Estimated by a model fitted to DFT

compound	symmetry	system	method	result
hafnium zirconate (HfZrO4)	Pc	Li_Hf-Sr_Hf, ordered arrangement of the alloy atoms	surrogate DFT-HSE06	binding energy (> 0 is attractive) for EF at midgap -0.64 eV
beryllia (BeO)	P6_3mc	diffusion of beryllium-site germanium via beryllium vacancies, wurtzite, neutral charge state	surrogate DFT-HSE06	migration barrier 2.36 eV
4H-carborundum	-	F_C-Li_i	ML-DFT-HSE06	binding energy (> 0 is attractive) for (F_C-Li_i)^{4+} formed from F_C^{3+} + Li_i^{+} -1.04 eV
diamond cubic Si	Fd-3m	As on Si's site next to interstitial Na	ML-predicted DFT-HSE06	binding energy (> 0 is attractive) for EF at the VBM -0.46 eV